Predictions of a model fitted to DFT for real and hypothetical materials (not simulated directly):

According to ML-r2SCAN+U+rVV10, Tl₃VSe₂F₆ in C2/m, no. 12 has an electron effective mass of 5.5 mₑ.
According to ML-r2SCAN+rVV10 with HSE06 band edges, Fm-3m Pt(100) on P-31m Li2ZrF6(10-10) (remark: this method failed a lab check) has an electron barrier height of 3.60 eV.
According to an ML model of the study of a defect (r2SCAN, against HSE06's band edges, with one trapped carrier's self-interaction removed), Li on Zn's site in Zn8In7AlS16Cl8 in P2 (remark: further charges may be stable) has a defect formation energy E_f (EF at midgap, most favorable chemical potentials) of 0.69 eV.
According to an ML model of a dielectric-dependent hybrid with spin–orbit coupling, β-Al₀.₇₅In₀.₅Ga₀.₇₅O₃/β-Al₁.₂₅In₀.₂₅Ga₀.₅O₃, strained to β-Ga₂O₃ (001) (remark: this method failed a lab check) has an electron barrier from β-Al₀.₇₅In₀.₅Ga₀.₇₅O₃ into β-Al₁.₂₅In₀.₂₅Ga₀.₅O₃ of 0.61 eV.
According to ML-HSE06, LiHfON in P4/mmm, no. 123 has an estimated band gap Eg of 1.45 eV.
According to ML-HSE06, AgBaVO₄ (silver barium vanadium oxide) in I4̄, no. 82 has an electronic contribution to the dielectric constant of 3.58.
At the ML-r2SCAN+rVV10 level, P4/mmm TaRu(110) on Pnma CaTiO3(001) (remark: this method failed a lab check) shows an interface separation energy of 2.49 J m-2.
At the ML-r2SCAN level, a PdPb₂ contact to GaN(101̄0) shows an interfacial energy σ of 1.57 J m-2.